None of the values below was calculated or measured; each is a machine-learned estimate of what the named method would yield. Some random noise has been added.

For a pair of adjacent defects in SiGe comprising a single N atom replacing Si and Fe at an interstitial site (remark: all defects neutral), the defect-pair binding energy at the ML-predicted HSE06 level of theory is about 2.0 eV.
The short answer is that the ML-predicted HSE06 defect binding energy (pair and separate parts all uncharged, positive means bound) for substitutional Cu on the Si site adjacent to the Pd-on-Si substitution in Si (Fd-3m) is 1.0 eV.
Our ML-predicted HSE06 estimate of the binding energy for the Li_Si substitutional defect and a single H atom replacing Ge in adjacent positions in the SiGe (F-43m) lattice (remark: all defects neutral) is 1.98 eV.
Note on a single Cr interstitial held at a dopant-vacancy complex of composition Ga4V in Si (Fd-3m): interstitial trapping energy (energy before capture minus energy after, neutral charge states throughout) with ML-predicted HSE06 is 1.6 eV.
As for Br on a host lattice site in the first coordination shell of an interstitial Ru atom in germanium, the pairing energy (isolated neutral defects minus neutral pair, positive if bound) with ML-predicted HSE06 comes out at about 1.9 eV.
Using ML-predicted HSE06, we find that the neutral complex binding energy for the nearest-neighbour configuration of a vacancy left by a missing Zr atom and the Mo_Si substitutional defect in ZrSiO4 (I41/amd) is 4.1 eV.
If ML-predicted r2SCAN+rVV10 is used for the CuAu(101)/SiC(10-10) (4H structure) interface with H at a dose of 1.1e15 cm^-2 (remark: this method failed its lab check), the resulting work of adhesion (energy per area to part the interface into relaxed surfaces, leaving the impurity where the energy is lower) is about 0.3 J/m².
Estimated binding energy (cost of moving the two defects far apart, all species neutral) for Cu at a site normally held by Ge directly beside Ni on a host lattice site in germanium (ML-predicted HSE06): about 0.0 eV.
Within ML-predicted r2SCAN, the relaxed work of separation (impurity left on the energetically preferred surface) for Au(111)/rutile-type SnO2(110) with Cl at a coverage of 2/3 ML between film and substrate (remark: not checked against measurements) comes to 0.2 J/m².
The entry for N at an interstitial site at the plane of contact between TiPdGe and Si(001) (remark: an idealized interface) records the ML-predicted r2SCAN segregation energy (best interface site versus semiconductor bulk, negative values favour pile-up) as -2.10 eV.
With the ML-predicted r2SCAN functional, the segregation energy per atom (most stable interface position minus a position inside the semiconductor) for C occupying one Si site at the interface of LaCu2 on SiGe(001) (remark: an idealized interface) works out to about -1.8 eV.
The ML-predicted r2SCAN data give the segregation energy (best interface site versus semiconductor bulk, negative values favour pile-up) for the Ag/Ge(111) interface with Ga at a site normally held by Ge (remark: an idealized interface) as -0.16 eV.
Entry for Al3Sc(111) in contact with Ti-ended aluminium diboride-type TiB2(0001) across an interface containing an amount of Si equivalent to 0.12 ML (remark: not checked against measurements): ML-predicted r2SCAN relaxed adhesion energy (work per area to split the interface, minimized over which surface keeps the impurity) = 3.2 J/m2.
With ML-predicted r2SCAN, the interface segregation energy (lowest-energy interface site minus semiconductor bulk site) for an interface between Zr5Si3 and Si(111) containing a substitutional S atom (remark: an idealized interface) is -3.44 eV.
ML-predicted HSE06 puts the pairing energy (isolated neutral defects minus neutral pair, positive if bound) for a pair of adjacent defects in Si comprising O substituting for Si and La substituting for Si at about 3.6 eV.
